Formula  Theory  Remark  Work of interfacial separation [J m-2]
P63/mmc Mg(0001) on Fm-3m Xe(111)  ML-r2SCAN+rVV10  this method failed a lab check  0.12
I-42d SiO2(101) on Fdd2 Sr3As4(010)  ML-r2SCAN+rVV10  this method failed a lab check  1.82
cubic NaCl(100) on rhombohedral RbHoO2(0001), lattice match 2  ML-r2SCAN+rVV10  this method failed a lab check  0.12
rutile IrO2(100) on orthorhombic YF3(010)  ML-r2SCAN+rVV10  this method failed a lab check  1.21
fluorite CaF2(111) on orthorhombic AlGaN2(010) [wurtzite (10-10)]  ML-r2SCAN+rVV10  this method failed a lab check  0.94
trigonal HfS2(0001) on cubic RuSi(100)  ML-r2SCAN+rVV10  this method failed a lab check  0.96
hexagonal MoC(10-10) on cubic BaNbO3(100)  ML-r2SCAN+rVV10  this method failed a lab check  2.81
cubic RuAl(110) on cubic MgSe(100)  ML-r2SCAN+rVV10  this method failed a lab check  1.38
Pm-3m YPd3(110) on Fm-3m SrO(100)  ML-r2SCAN+rVV10  this method failed a lab check  1.42
Im-3m W(100) on I-4 BAsO4(100)  ML-r2SCAN+rVV10  this method failed a lab check  3.36
tetragonal Ta5Ge3(101) on fcc Ni(111)  ML-r2SCAN+rVV10  this method failed a lab check  4.25
marcasite-type CuSe2(101) on rhombohedral Ba2NF(10-14)  ML-r2SCAN+rVV10  this method failed a lab check  1.26